A fitted model's guesses (not simulated directly)

When R-3m RbYS2(10-14) with a Fm-3m lithium iodide (110) overlayer is calculated with ML-r²SCAN+rVV10 with HSE06 band edges, the valence offset (film less substrate) is -0.17 eV.